InCl<sub>3</sub> (indium(III) chloride) / ML-estimated formation enthalpy / -1.39 eV/atom
TlOF (thallium(III) oxyfluoride) / ML-estimated formation enthalpy / -1.30 eV/atom